Crystal	Space group	Theory	Largest spin moment within a sphere [μB]
Zn₃Ga₂RuWC	Pmn2₁	ML-r²SCAN	0.33
EuNiIO6	P312	ML-r²SCAN	6.23
Sr₄Tl₂Cu₂Ni₇F₇	C2/m	ML-r²SCAN	0.75
NpSc4Co3CS7	P-43m	ML-r²SCAN	3.06
intermetallic Hf₁₄VNb	Amm2	ML-r²SCAN	2.16
cadmium iron aluminum oxide CdFeAlO₄	P3̄m1	ML-r2SCAN+U	3.84
MnPt₃I₈Br₈	P1̄	ML-r2SCAN+U+rVV10	4.07
Sr₂YGa₃Ir₂O₁₂	Pm	ML-r²SCAN	0.50